{"formula": "amorphous Ta86Ba14 oxide", "xc": "ML-r2SCAN", "remark": "a learned potential made the glass", "ε(0)": 18.3}
{"formula": "amorphous tungsten-arsenic-selenium-sulfur (9 at.% W, 33 at.% As, 21 at.% Se and 37 at.% S)", "xc": "ML-r2SCAN", "remark": "a learned potential made the glass", "ε(0)": 9.8}
{"formula": "amorphous Ti62Zn38 oxide", "xc": "ML-r2SCAN", "remark": "a learned potential made the glass", "ε(0)": 25.3}
{"formula": "amorphous Cr59Ca41 oxide", "xc": "ML-r2SCAN", "remark": "a learned potential made the glass", "ε(0)": 12.1}
{"formula": "amorphous Zr65Fe35 oxide", "xc": "ML-r2SCAN", "remark": "a learned potential made the glass", "ε(0)": 21.6}
{"formula": "a-Al27La16.6O38.3N18", "xc": "ML-r2SCAN", "remark": "a learned potential made the glass", "ε(0)": 16.8}
{"formula": "amorphous germanium-antimony-sulfur (41 at.% Ge, 28 at.% Sb and 31 at.% S)", "xc": "ML-r2SCAN", "remark": "a learned potential made the glass", "ε(0)": 25.7}
{"formula": "amorphous Si0.35N0.32H0.19C0.14 (ρ = 2.765 g/cm³)", "xc": "ML-r2SCAN", "remark": "a learned potential made the glass", "ε(0)": 8.3}
{"formula": "amorphous Ta43Ga27Si20Se10 oxide", "xc": "ML-r2SCAN", "remark": "a learned potential made the glass", "ε(0)": 10.6}
{"formula": "a-Al-Ti-O (cation ratio Al:Ti = 72:28)", "xc": "ML-r2SCAN", "remark": "a learned potential made the glass", "ε(0)": 13.0}
{"formula": "amorphous Sn60Zr14Zn14Si12 oxide", "xc": "ML-r2SCAN", "remark": "a learned potential made the glass", "ε(0)": 14.2}
{"formula": "amorphous Si66B28Al6 oxynitride with 67% N", "xc": "ML-r2SCAN", "remark": "a learned potential made the glass", "ε(0)": 6.59}
{"formula": "a-Zn-Si-Sn-O (cation ratio Zn:Si:Sn = 72:20:8)", "xc": "ML-r2SCAN", "remark": "a learned potential made the glass", "ε(0)": 10.9}
{"formula": "amorphous germanium-silicon-tellurium (9 at.% Ge, 55 at.% Si and 36 at.% Te)", "xc": "ML-r2SCAN", "remark": "a learned potential made the glass", "ε(0)": 14.5}
{"formula": "a-Ta-Bi-Ti-Hf-O (cation ratio Ta:Bi:Ti:Hf = 69:13:14:4)", "xc": "ML-r2SCAN", "remark": "a learned potential made the glass", "ε(0)": 21.5}
{"formula": "a-Al-Ti-O (cation ratio Al:Ti = 74:26)", "xc": "ML-r2SCAN", "remark": "a learned potential made the glass", "ε(0)": 12.6}
{"formula": "amorphous gallium-germanium-silicon-selenium (20 at.% Ga, 26 at.% Ge, 7 at.% Si and 47 at.% Se)", "xc": "ML-r2SCAN", "remark": "a learned potential made the glass", "ε(0)": 15.8}
{"formula": "a-Sn-Al-Ga-O (cation ratio Sn:Al:Ga = 58:32:10)", "xc": "ML-r2SCAN", "remark": "a learned potential made the glass", "ε(0)": 12.7}
{"formula": "amorphous Te15Ge85", "xc": "ML-r2SCAN", "remark": "a learned potential made the glass", "ε(0)": 25.9}
{"formula": "a-Si25.9Y10.3Ba1.9O47.7N14.2", "xc": "ML-r2SCAN", "remark": "a learned potential made the glass", "ε(0)": 9.5}
{"formula": "a-Te-Pb-Si-Ti-O (cation ratio Te:Pb:Si:Ti = 66:14:11:9)", "xc": "ML-r2SCAN", "remark": "a learned potential made the glass", "ε(0)": 20.5}
{"formula": "amorphous antimony-selenium-sulfur (38 at.% Sb, 27 at.% Se and 35 at.% S)", "xc": "ML-r2SCAN", "remark": "a learned potential made the glass", "ε(0)": 24.0}
{"formula": "a-Sn-Ge-In-O (cation ratio Sn:Ge:In = 55:29:16)", "xc": "ML-r2SCAN", "remark": "a learned potential made the glass", "ε(0)": 13.2}
{"formula": "a-Hf-Si-Ba-O (cation ratio Hf:Si:Ba = 65:23:12)", "xc": "ML-r2SCAN", "remark": "a learned potential made the glass", "ε(0)": 13.7}